Machine-learning estimates for known or invented materials (not first-principles results):

Bi9AgCoK4 (P1, #1) / ML-r2SCAN+rVV10 / formation energy per atom: -0.17 eV per atom
Pt3Ni9Sr4 (C2, #5) / ML-r²SCAN / formation energy per atom: -0.23 eV per atom
AlNd3Se6 (Cmc2_1, #36) / ML-HSEsol (remark: 4f levels left out) / predicted E_gap: 2.47 eV
BiIn3 (P-4m2, #115), indium vacancy diffusion, path: the easiest / ML-r2SCAN on a learned potential's paths / migration barrier E_m: 0.27 eV